# Approximate values from a learned model for real and hypothetical materials (not first-principles results)

Calculations on CsRbTh₂Ag₂Cl₁₂ (P2/m, monoclinic) with ML-DFT-HSE06 yield a high-frequency polarizability α_∞ of 45 Å³ per formula unit.